{"formula": "Pt₁₃Te₂₃", "sg": "P31m", "case": "(112̄2) slab", "xc": "ML-RPBE", "DFT-RPBE adsorption energy E_ads of H [eV]": 0.00}
{"formula": "carborundum (SiC)", "sg": "R3m", "case": "Nb_Si center", "xc": "ML-HSE06 hybrid DFT", "remark": "further charges may be stable", "(+1/0) thermodynamic transition level above the valence band edge [eV]": 1.85}